- tetragonal Mg₁₂Cu₃Sn₁₅Mo₂Ru₄ (space group P4/mmm, no. 123): ML-r2SCAN minimum Drude plasma frequency over polarization directions 1.83 eV
- Sc2Rh4GeSi (space group Amm2): ML-r2SCAN minimum Drude plasma frequency over polarization directions 2.75 eV
- orthorhombic Y₆RhTe₅ (space group Cmmm, no. 65): ML-r2SCAN minimum Drude plasma frequency over polarization directions 1.77 eV
- monoclinic BaZnGa (space group C2/m, no. 12): ML-r2SCAN minimum Drude plasma frequency over polarization directions 2.62 eV
- Mn3Ni2 (space group P63/mmc): ML-r2SCAN minimum Drude plasma frequency over polarization directions 2.88 eV
- tetragonal Y₂Fe₃P₄ (space group P-4m2, no. 115): ML-r2SCAN minimum Drude plasma frequency over polarization directions 1.97 eV
- tetragonal Y₄Ti₈Cu₃₅Sb₅ (space group P4mm, no. 99): ML-r2SCAN minimum Drude plasma frequency over polarization directions 1.22 eV
- orthorhombic Ge₉Te₄Ir₂O₃ (space group Immm, no. 71): ML-r2SCAN minimum Drude plasma frequency over polarization directions 1.25 eV
- Y10Ge3As3 (space group P-62m): ML-r2SCAN minimum Drude plasma frequency over polarization directions 2.00 eV
- tetragonal LiPt₄Cu (space group P4/mmm, no. 123): ML-r2SCAN minimum Drude plasma frequency over polarization directions 4.52 eV
- tetragonal ScCu₃Zn (space group I4mm, no. 107): ML-r2SCAN minimum Drude plasma frequency over polarization directions 5.08 eV
- monoclinic Sc₇Ga₅CuPd (space group C2, no. 5): ML-r2SCAN minimum Drude plasma frequency over polarization directions 2.41 eV